At the ML-HSE06 + spin-orbit coupling level, the MgS₀.₃₁₂₅Se₀.₆₈₇₅/InP heterojunction grown on AlAs₀.₁₂₅Sb₀.₈₇₅(001) (remark: this method failed a lab check) shows an electron barrier from the first layer into the second of -0.89 eV. At the ML-DFT-r2SCAN level, a film of V₂C on Si(110), with In segregated at the interface shows an interface energy of 1.27 J/m². According to ML-DFT-HSE06, Na3SiB6SeClO11 (C2) has an electronic permittivity of 2.60. According to ML-DFT-r2SCAN, Ti4InW10N14 (C2) has a resistivity at 300 K of 81 μΩ cm. At the ML-DFT-r2SCAN level, TiNb2Ir9 (P4/mmm) shows a shear modulus of 207 GPa. At the ML-evGW0 level, Mn₃MgCa₄Sb₄Cl₄ (R3̄m) shows a predicted band gap of 1.29 eV. At the ML-DFT-r2SCAN level, Al₃Cu₂Mg₂ (C2/m) shows a plasma frequency of 6.25 eV. According to ML-DFT-r2SCAN, a-InScSnMgOx (In:Sc:Sn:Mg = 44:26:21:9) (remark: a learned potential made the glass) has a static dielectric constant of 16.3.